Estimated by a model fitted to DFT

Task: estimate the estimated r2SCAN+rVV10 result for niobium pentoxide (100) (C2/c) on top of aluminum phosphate (101̄0) (P3₁21).
Answer: work of separation (WoS) 1.22 J m⁻²

Q: What does estimated r2SCAN+rVV10 give for iron platinum (100) (P4/mmm) on top of Zr₅Al₃C (101̄0) (P6₃/mcm)?
A: The work of separation (WoS) is 4.18 J m⁻².

Task: estimate the estimated r2SCAN+rVV10 result for the interface between lead (111) and nickel monosilicide (011) (remark: this method has passed no lab check, and failed one on pairs that react).
Answer: interfacial cleavage energy 1.47 J m⁻²

Q: What does estimated r2SCAN+rVV10 give for trititanium aluminide (0001) (P6₃/mmc) on top of gallium selenide (0001) (P6₃/mmc) (remark: this method failed a lab check: work of separation)?
A: The work of separation (WoS) is 1.22 J m⁻².

Task: estimate the estimated r2SCAN+rVV10 result for Ti₂InN (0001) (P6₃/mmc) on top of Ir₂Si (010) (Pnma).
Answer: work of separation (WoS) 5.92 J m⁻²

Q: What does estimated r2SCAN+rVV10 give for Cmcm Ca3VN3(001) on P63/mmc Li3As(0001)?
A: The work of separation (WoS) is 0.98 J m⁻².

Q: What does estimated r2SCAN+rVV10 give for titanium monosilicide (110) (Pnma) on top of dicalcium silicide (001) (Pnma) (remark: this method failed a lab check: work of separation)?
A: The work of separation (WoS) is 1.94 J m⁻².

Q: What does estimated r2SCAN+rVV10 give for Y₅Ge₃ (0001) (P6₃/mcm) on top of tungsten carbide (101̄0) (P6̄m2)?
A: The work of separation (WoS) is 2.93 J m⁻².

Q: What does estimated r2SCAN+rVV10 give for Imm2 Cu2SnTe3(010) on Fm-3m K2S(111) (remark: this method failed a lab check: work of separation)?
A: The work of separation (WoS) is 0.33 J m⁻².

Task: estimate the estimated r2SCAN+rVV10 result for tungsten (110) (Im3̄m) on top of zinc monoantimonide (001) (Pbca) (remark: this method failed a lab check: work of separation).
Answer: work of separation (WoS) 2.38 J m⁻²

Q: What does estimated r2SCAN+rVV10 give for Pm-3m SrMg(100) on Fm-3m ZrN(100)?
A: The work of separation (WoS) is 1.54 J m⁻².

Task: estimate the estimated r2SCAN+rVV10 result for Fm-3m Al(100) on R-3 Pd20Te7(01-12).
Answer: work of separation (WoS) 3.01 J m⁻²

Task: estimate the estimated r2SCAN+rVV10 result for LaZn (110) (Pm3̄m) on top of potassium (110) (Im3̄m).
Answer: work of separation (WoS) 0.54 J m⁻²

Task: estimate the estimated r2SCAN+rVV10 result for the interface between CuZn (110) and WSi-terminated pentatungsten trisilicide (110) (remark: this method has passed no lab check, and failed one on pairs that react).
Answer: interfacial cleavage energy 3.6 J m⁻²

Q: What does estimated r2SCAN+rVV10 give for palladium diselenide (001) (Pbca) on top of zinc gallium telluride (100) (I4̄)?
A: The work of separation (WoS) is 0.29 J m⁻².

Q: What does estimated r2SCAN+rVV10 give for scandium(III) sulfide (001) (Fddd) on top of barium orthotitanate (101̄) (P2₁/c)?
A: The work of separation (WoS) is 1.43 J m⁻².